Machine-learning estimates for materials that may not exist (not calculations):

La2TiPd3Sb4 (space group P-4m2, no. 115) | ML-r²SCAN | C11: 124 GPa
NpMn4Fe2PoO12 (space group Pmm2, no. 25) | ML-r2SCAN+U | C11: 267 GPa
RuPdSi2 (space group P-3m1, no. 164) | ML-r²SCAN | C11: 290 GPa
ThCoGa4 (space group Cmcm, no. 63) | ML-r²SCAN | C11: 191 GPa
Fe4V3Pt (space group Pbam, no. 55) | ML-r²SCAN | C11: 249 GPa
Co13Ge3 (space group Pm-3m, no. 221) | ML-r²SCAN | C11: 258 GPa
Ti3NbZn8 (space group P3m1) | ML-r²SCAN | C11: 235 GPa
V3WTi4 (space group P4/mmm, no. 123) | ML-r²SCAN | C11: 198 GPa